ML-r2SCAN+rVV10 with HSE06 band edges predicts that 1L-WSe2 contacted by Mo(111) (remark: this method failed a lab check) has a Schottky barrier Φn of 0.68 eV.

ML-r2SCAN+rVV10 gives a-LaWPOx (La:W:P = 61:24:15) (remark: a learned potential made the glass) a tensile modulus of 61 GPa.

ML-r2SCAN+rVV10 gives amorphous Zn75W10Ga8Ge7 oxide (remark: a learned potential made the glass) a tensile modulus of 83 GPa.

ML-r²SCAN gives a (100)-oriented surface of orthorhombic Li5PS4Cl2 [Amm2] a surface energy per unit area of 0.27 J/m².

ML-r2SCAN+rVV10 predicts that a (100)-oriented surface of tetragonal Zn4CoS5 [I-4] has a valence band maximum below the vacuum level of 6.02 eV.

ML-r²SCAN predicts that tetragonal MnWN2 [P-4m2] has a shear modulus of 78 GPa.

ML-r²SCAN gives a (110)-oriented surface of orthorhombic Ga2SiF6 [Pnnm] (from the bulk band edges) a valence band maximum below the vacuum level of 6.89 eV.

ML-HSE gives amorphous Sb9As16Si5S51Ga19 (remark: a learned potential made the glass) a predicted bandgap energy with band tails omitted of 2.38 eV.

ML-HSE predicts that a (11-20)-oriented surface of rhombohedral La2ZnMnO6 [R-3] (from the bulk band edges) has a valence band maximum below the vacuum level of 7.00 eV.

ML-r2SCAN+rVV10 gives amorphous Zn51Zr49 oxide (remark: a learned potential made the glass) a tensile modulus of 116 GPa.

ML-r2SCAN+rVV10 with HSE06 band edges gives a film of BaTe2(101) [I4/mcm] on BaSnF6(10-10) [R-3] a barrier height for holes going from BaTe2 to BaSnF6 of 6.51 eV.

ML-r²SCAN predicts that the YRh2/InAs(110) interface has an interface energy per unit area of 0.16 J/m².

ML-r2SCAN+rVV10 with HSE06 band edges gives a film of BaSnO3(110) [Pm-3m] on Ca4P2O(110) [I4/mmm] a barrier height for holes going from BaSnO3 to Ca4P2O of -3.05 eV.

ML-DD-r2SCANH with spin-orbit coupling predicts that tetragonal Mg2CdSb6 [I4122] has a predicted bandgap energy of 0.81 eV.

ML-HSE predicts that a hydrogen-for-oxygen substitution (H_O) in takedaite (tricalcium borate) (remark: further charges may be stable) has a charge-state transition level (1+/0) referenced to the VBM of 4.28 eV.

ML-r²SCAN predicts that a (0001)-oriented surface of trigonal trisilicon tetranitride [P-3m1] has a surface energy per unit area of 0.04 J/m².